Neither calculated nor measured, every value below is a machine-learned model's estimate of what the named method would find. Some random noise has been added.

For reference, the surrogate r²SCAN+rVV10 work of separation for the Rh(111)/zircon-structured ZrSiO<sub>4</sub>(100) boundary decorated with Cl at a coverage of 0.57 ML (remark: this method failed a lab check: a work of adhesion's change between two substrates) is about 0.4 J m⁻².
Estimated cluster binding energy (isolated neutral vacancy and dopants minus the neutral cluster) for a cluster of two In and one S substituted next to a vacancy in diamond cubic Si (Fd-3m) (surrogate HSE06): 6.3 eV.
The Eb (neutral defects, positive = bound) obtained with surrogate HSE06 for As on S's site next to interstitial Mn in 2H-WS2 (P63/mmc) is 1.6 eV.
The table lists the surrogate HSE06 attachment energy (one extra neutral interstitial joining a neutral cluster, positive if bound) for one Ag atom in an interstitial position attached to the dopant-decorated vacancy NV in germanium (Ge) as 3.7 eV.
Surrogate HSE06 pairing energy (isolated defects minus complex) for neutral pair from neutral constituents for Zr on Sn's site next to interstitial Fe in alpha-SnO (P4/nmm): 0.02 eV.
Result for Ba_Ca–Ge_Ca in CaF2 (Fm-3m), surrogate HSE06 level, E_bind for neutral pair from neutral constituents (energy cost of separating the pair): about 1.4 eV.
Evaluating the work of separation (relaxed separated slabs minus the joined interface, per unit area, with the impurity on its preferred side) for Rh(001) in contact with spinel-structured ZnGa<sub>2</sub>O<sub>4</sub>(001) across an interface containing 13.0 atoms/nm² of H (remark: this method failed a lab check: a work of adhesion's change between two substrates) with surrogate r²SCAN+rVV10 gives 0.96 J m⁻².
In this work, the stepwise interstitial binding energy for an extra Ru atom between lattice sites held at a monovacancy with one In substituted in its first shell in diamond cubic silicon (remark: all defects neutral) at the surrogate HSE06 level is 2.8 eV.
The binding energy Eb (neutral pair from neutral constituents, isolated defects minus complex) obtained with surrogate HSE06 for a Bi dopant on a Si site paired with an O monovacancy in alpha-quartz silicon(IV) oxide (P3_221, No. 154) is 4.9 eV.
Method: surrogate HSE06; property: binding energy Eb for neutral defects (energy cost of separating the pair); structure: H on O's site next to interstitial Nb in cubic Sc2O3 (Ia-3); value: 1.7 eV.
For a layer of Rh(001) on a substrate of X1 oxyorthosilicate-structured La<sub>2</sub>SiO<sub>5</sub>(-101) with an amount of S equivalent to 0.65 ML sandwiched between them (remark: this method failed a lab check: a work of adhesion's change between two substrates), surrogate r²SCAN+rVV10 gives the work of adhesion (energy per area to part the interface into relaxed surfaces, leaving the impurity where the energy is lower) as 0.68 J m⁻².
In the surrogate r2SCAN description of an interstitial Ag atom at the boundary between Ge(001) and a film of Hf<sub>3</sub>Rh<sub>5</sub> (remark: an idealized interface), the dopant segregation energy (positive if the dopant prefers the semiconductor interior to every interface site) is about -2.4 eV.
According to surrogate HSE06, the association energy (neutral defects, > 0 is attractive) for a Fe–W defect pair (Fe_i–W_i) in diamond cubic elemental silicon equals 1.2 eV.
With surrogate HSE06, the binding energy (positive if they attract) (between neutral defects) for the selenium-ruthenium pair (Se_Si–Ru_Ge) in zinc-blende Si0.5Ge0.5 (an ordered alloy) is 1.4 eV.
The surrogate HSE06 prediction for the pairing energy for neutral pair from neutral constituents (positive = bound) of a cobalt dopant on a scandium site neighboring a silicon dopant on a scandium site in C-type scandia is about 0.7 eV.
Entry for a-TiZrO<sub>4</sub> on Ge(001) with one P atom in place of a host Ge atom at the interface (remark: an idealized interface; a learned potential made the glass): surrogate r2SCAN segregation energy (dopant energy at the best interface site minus that inside the semiconductor) = -1.4 eV.
